CaLa2Zn(001) (P4mm, #99) was studied in ML-DFT (PBEsol), where its work function equals 2.98 eV.